Machine-learning estimates, not calculations

With surrogate HSE06, we obtain for interstitial Cr beside Te on the O site in monoclinic HfO2 (P21/c) a binding energy with pair and constituents neutral of 0.75 eV.
Calculations on the B_C-N_i complex in 4H-SiC (P63mc) with ML-estimated HSE06 (remark: shallow levels aren't counted) yield a ε(+3/+2) above the valence band maximum of 0.16 eV.